tetragonal XeIF7 (110) on hexagonal CdS (11-20) was studied in ML-r²SCAN+rVV10 (remark: this method failed a lab check), where its work of separation equals 0.23 J/m².